Crystal	Space group	Method	Remark	Result
cubic TaC(100)/B1 CdO(100) stack	-	ML-r²SCAN+rVV10 with HSE06 band edges	this method failed a lab check	Schottky barrier height for electrons -1.00 eV
Tm2SrGe2	P4/mbm	ML-r²SCAN	-	modulus of rigidity 46.6 GPa